A fitted model's guesses for materials that may not exist.

Q: What does ML-r²SCAN+U give for IrWS3O13 (#4)?
A: The predicted band gap is 0.96 eV.

Task: estimate the ML-r²SCAN result for HfTaFe8Ni5Rh3 (#229).
Answer: predicted band gap 0.00 eV

Task: estimate the ML-r²SCAN result for SrPd2As2 (P4/nmm).
Answer: predicted band gap 0.00 eV

Q: What does ML-r²SCAN give for Cs3Sr5Ge4Ta4O24 (P4/mmm)?
A: The predicted band gap is 0.00 eV.

Q: What does ML-r²SCAN give for Sc4Ti4Al5Ga5Pt2Au2 (#10)?
A: The predicted band gap is 0.00 eV.

Task: estimate the ML-r²SCAN result for KFe2AgGeS6 (#7).
Answer: predicted band gap 1.20 eV

Q: What does ML-r²SCAN give for SrHgRh6F4 (#82)?
A: The predicted band gap is 0.00 eV.

Q: What does ML-r²SCAN give for CaCoSiP5 (#12)?
A: The predicted band gap is 0.11 eV.

Q: What does ML-r²SCAN give for Ti9Al3Zn3Ga2C5 (#164)?
A: The predicted band gap is 0.00 eV.

Task: estimate the ML-r²SCAN+rVV10 result for LiCu3S8 (#148).
Answer: predicted band gap 0.00 eV

Q: What does ML-r²SCAN give for Hf3Fe3Se8 (#166)?
A: The predicted band gap is 0.00 eV.

Task: estimate the ML-r²SCAN+rVV10 result for Ga4YAs3 (#47).
Answer: predicted band gap 0.00 eV

Q: What does ML-r²SCAN+U give for Cs2WCl4F2 (#2)?
A: The predicted band gap is 2.14 eV.

Q: What does ML-r²SCAN+rVV10 give for GdAlInGaO6 (#5)?
A: The predicted band gap is 3.31 eV.

Task: estimate the ML-r²SCAN result for Sr2AsBr (#166).
Answer: predicted band gap 1.69 eV

Q: What does ML-r²SCAN give for Y3MgGa (#63)?
A: The predicted band gap is 0.00 eV.